Output of a DFT surrogate for possibly hypothetical materials (not simulated directly)

Calculations on Al2Sn4GeTeSe8 [P63mc] with ML-r²SCAN shifted to the HSE06 gap yield a direct contribution to the absorption coefficient at 589 nm of 15.5 per μm. Calculations on Rb3YAc2S6 [C2/m] with ML-r²SCAN+rVV10 shifted to the HSE06 gap yield a direct contribution to the absorption coefficient at 589 nm of 0.0 per μm. Calculations on BaCa2SnO4 [P-6] with ML-r²SCAN+rVV10 shifted to the HSE06 gap yield a direct contribution to the absorption coefficient at 589 nm of 0.0 per μm. With ML-r²SCAN shifted to the HSE06 gap, we obtain for Na6O(VO4)I [F-43m] a direct contribution to the absorption coefficient at 589 nm of 0.0 per μm. Calculations on Sr9In4Ga2Cu6F48 [P2/c] with ML-r²SCAN shifted to the HSE06 gap yield a direct contribution to the absorption coefficient at 589 nm of 0.0 per μm. With ML-r²SCAN shifted to the HSE06 gap, we obtain for K2H2P2O7 [C2/c] a direct contribution to the absorption coefficient at 589 nm of 0.0 per μm. With ML-r²SCAN+rVV10 shifted to the HSE06 gap, we obtain for Ba6Tl3Sb4As3O9 [P21/c] a direct contribution to the absorption coefficient at 589 nm of 13.8 per μm. Calculations on Sc2HfTeO6 [R3] with ML-r²SCAN+U shifted to the HSE06 gap yield a direct contribution to the absorption coefficient at 589 nm of 0.0 per μm. With ML-r²SCAN shifted to the HSE06 gap, we obtain for Tl2Ru3O8 [C2/m] a direct contribution to the absorption coefficient at 589 nm of 38.0 per μm. With ML-r²SCAN+U+rVV10 shifted to the HSE06 gap, we obtain for NaFe2CoCl8 [C2] a direct contribution to the absorption coefficient at 589 nm of 0.0 per μm. With ML-r²SCAN+rVV10 shifted to the HSE06 gap, we obtain for Si2H6Br3InSe [Pnma] a direct contribution to the absorption coefficient at 589 nm of 0.0 per μm. With ML-r²SCAN shifted to the HSE06 gap, we obtain for CsMg(CO3)F [P-62m] a direct contribution to the absorption coefficient at 589 nm of 0.0 per μm. Calculations on CsLi2(SH)3 [P21/m] with ML-r²SCAN shifted to the HSE06 gap yield a direct contribution to the absorption coefficient at 589 nm of 0.0 per μm. Calculations on Ta(SO4)H [P-1] with ML-r²SCAN+U shifted to the HSE06 gap yield a direct contribution to the absorption coefficient at 589 nm of 0.0 per μm. With ML-r²SCAN+rVV10 shifted to the HSE06 gap, we obtain for K2SrBr4 [Pnma] a direct contribution to the absorption coefficient at 589 nm of 0.0 per μm. Calculations on RbCoVF6 [P-1] with ML-r²SCAN+U shifted to the HSE06 gap yield a direct contribution to the absorption coefficient at 589 nm of 0.0 per μm. With ML-r²SCAN shifted to the HSE06 gap, we obtain for magnesium hexafluorozirconate (MgZrF6) [R-3] a direct contribution to the absorption coefficient at 589 nm of 0.0 per μm. Calculations on BiAsTe3 [Fdd2] with ML-r²SCAN+rVV10 shifted to the HSE06 gap yield a direct contribution to the absorption coefficient at 589 nm of 80.2 per μm. With ML-r²SCAN shifted to the HSE06 gap, we obtain for NiPt3Pb2F18 [Cmc21] a direct contribution to the absorption coefficient at 589 nm of 0.0 per μm. Calculations on HfZr2O6 [C2/c] with ML-r²SCAN shifted to the HSE06 gap yield a direct contribution to the absorption coefficient at 589 nm of 0.0 per μm. Calculations on MgCuNiTeO6 [Pm] with ML-r²SCAN shifted to the HSE06 gap yield a direct contribution to the absorption coefficient at 589 nm of 0.0 per μm. With ML-r²SCAN+U shifted to the HSE06 gap, we obtain for Bi4Cr2O9 [P-3c1] a direct contribution to the absorption coefficient at 589 nm of 0.0 per μm. Calculations on LiGa(IO3)4 [P-1] with ML-r²SCAN+rVV10 shifted to the HSE06 gap yield a direct contribution to the absorption coefficient at 589 nm of 0.0 per μm. With ML-r²SCAN+rVV10 shifted to the HSE06 gap, we obtain for PbSCl [C2/m] a direct contribution to the absorption coefficient at 589 nm of 0.1 per μm.